Neural-network predictions (not first-principles results):

ML-r2SCAN+rVV10 with HSE06 band edges gives monoclinic ZnWO4(010) with a cubic SiC2N4(100) overlayer a VBO (film relative to the substrate) of 1.22 eV.

ML-r2SCAN+rVV10 with HSE06 band edges gives CoGa(100) [P2_13] with a layered antiperovskite Na4OI2(001) overlayer a VBO (film relative to the substrate) of -1.31 eV.

ML-r2SCAN+rVV10 with HSE06 band edges gives hexagonal InGaO3(11-20) with a rhombohedral LaCuO2(01-12) overlayer a VBO (film relative to the substrate) of 1.38 eV.

ML-r2SCAN+rVV10 with HSE06 band edges predicts that orthorhombic Ag2O3(110) with a cubic PbSe(100) overlayer has a VBO (film relative to the substrate) of 1.55 eV.

ML-r2SCAN+rVV10 with HSE06 band edges predicts that rhombohedral GeSb2Te4(0001) with an orthorhombic Si2N2O(010) overlayer has a VBO (film relative to the substrate) of -2.04 eV.

ML-r2SCAN+rVV10 with HSE06 band edges predicts that trigonal TiS2(0001) with a tetragonal Zr3GeO8(101) overlayer has a VBO (film relative to the substrate) of -0.99 eV.

ML-r2SCAN+rVV10 with HSE06 band edges predicts that cubic Si(111) with a rock-salt LiI(100) overlayer has a VBO (film relative to the substrate) of -2.27 eV.

ML-r2SCAN+rVV10 with HSE06 band edges gives spinel ZnRh2O4(110) with a trigonal CaCd2As2(0001) overlayer, fit 2 a VBO (film relative to the substrate) of 0.96 eV.

ML-r2SCAN+rVV10 with HSE06 band edges predicts that P63/mmc MoS2(0001) on I41/a BaWO4(001) has a VBO (film relative to the substrate) of 2.37 eV.

ML-r2SCAN+rVV10 with HSE06 band edges predicts that Pnma Sb2Se3(100) on F-43m HoNiSb(110) (remark: 4f levels left out) has a VBO (film relative to the substrate) of -0.86 eV.

ML-r2SCAN+rVV10 with HSE06 band edges predicts that C2/c Y2SiO5(20-1) on Fm-3m SrS(100) has a VBO (film relative to the substrate) of -1.88 eV.

ML-r2SCAN+rVV10 with HSE06 band edges gives cubic KCl(100) with a cubic MgSe2(100) overlayer a VBO (film relative to the substrate) of 2.10 eV.

ML-r2SCAN+rVV10 with HSE06 band edges gives cubic BaSnO3(100) with a cubic Cu3TaSe4(110) overlayer a VBO (film relative to the substrate) of 1.76 eV.

ML-r2SCAN+rVV10 with HSE06 band edges gives R-3m MgB9N(0001) on Fm-3m HfO2(111) a VBO (film relative to the substrate) of 2.50 eV.

ML-r2SCAN+rVV10 with HSE06 band edges predicts that cubic InP(111)A with a cubic Xe(111) overlayer, fit 4 has a VBO (film relative to the substrate) of -3.39 eV.

ML-r2SCAN+rVV10 with HSE06 band edges predicts that Pm-3m SrTiO3(100) on P63/mmc Li3P(0001), fit 4 has a VBO (film relative to the substrate) of -2.70 eV.

ML-r2SCAN+rVV10 with HSE06 band edges predicts that cubic SrCl2(110) with an orthorhombic Gd3NbO7(100) overlayer (remark: 4f levels left out) has a VBO (film relative to the substrate) of 0.49 eV.

ML-r2SCAN+rVV10 with HSE06 band edges gives Ia-3 La2O3(110) on P42/mnm NiF2(100) a VBO (film relative to the substrate) of 1.94 eV.

ML-r2SCAN+rVV10 with HSE06 band edges gives trigonal SrMg2Bi2(10-11) with a cubic RbCl(110) overlayer a VBO (film relative to the substrate) of -5.26 eV.

ML-r2SCAN+rVV10 with HSE06 band edges predicts that Cm ScAl3N4(010) [wurtzite (11-20)] on P21/c Ag2SiS3(10-1) has a VBO (film relative to the substrate) of -0.76 eV.

ML-r2SCAN+rVV10 with HSE06 band edges predicts that tetragonal SnF4(001) with a monoclinic ZnSiO3(100) overlayer has a VBO (film relative to the substrate) of 4.05 eV.

ML-r2SCAN+rVV10 with HSE06 band edges predicts that cubic ZnSe(110) with a rock-salt LiI(100) overlayer has a VBO (film relative to the substrate) of -0.43 eV.

ML-r2SCAN+rVV10 with HSE06 band edges gives R-3 CaSnF6(01-12) on Cmcm Ta3N5(001), fit 2 a VBO (film relative to the substrate) of -5.76 eV.

ML-r2SCAN+rVV10 with HSE06 band edges predicts that cubic BAs(110) with a trigonal Se(10-10) overlayer has a VBO (film relative to the substrate) of -0.10 eV.

ML-r2SCAN+rVV10 with HSE06 band edges predicts that F-43m ZnTe(110) on I-42d MgSiAs2(001) has a VBO (film relative to the substrate) of 0.02 eV.

ML-r2SCAN+rVV10 with HSE06 band edges predicts that rhombohedral Sr3P2O8(0001) with an orthorhombic CaMnO3(001) overlayer has a VBO (film relative to the substrate) of -0.72 eV.

ML-r2SCAN+rVV10 with HSE06 band edges gives orthorhombic GeAsSe(001) with a cubic RbBr(100) overlayer a VBO (film relative to the substrate) of -0.65 eV.

ML-r2SCAN+rVV10 with HSE06 band edges predicts that triclinic Ca2V2O7(100) with a cubic SrS(100) overlayer has a VBO (film relative to the substrate) of 2.70 eV.

ML-r2SCAN+rVV10 with HSE06 band edges gives tetragonal HfO2(100) with a trigonal BaMg2As2(0001) overlayer a VBO (film relative to the substrate) of 3.50 eV.

ML-r2SCAN+rVV10 with HSE06 band edges gives orthorhombic Y3TaO7(110) with a tetragonal XeIF7(001) overlayer a VBO (film relative to the substrate) of -2.39 eV.

ML-r2SCAN+rVV10 with HSE06 band edges predicts that cubic GaAs(100) with a hexagonal ZnO(11-20) overlayer has a VBO (film relative to the substrate) of -1.95 eV.

ML-r2SCAN+rVV10 with HSE06 band edges gives tetragonal BiOCl(001) with a tetragonal AgInSe2(101) overlayer a VBO (film relative to the substrate) of 2.54 eV.